Estimates for ideal, clean interfaces

tetragonal TaAs(001)/cubic GaSb(110) by estimated r2SCAN+rVV10 (remark: this method failed a lab check: work of separation) → W_sep 2.6 J/m2
NiAl(110) on a N-terminated Ta2N(11−21) (ε-Fe2N type) substrate by estimated r2SCAN+rVV10 (remark: this method has passed no lab check, and failed one on pairs that react) → W_sep 2.51 J/m2